Predictions of a model fitted to DFT for materials that may not exist (not calculations)

ML-r2SCAN and r2SCAN+rVV10 run on TlAgScCl6 (C2) finished: optical birefringence = 0.36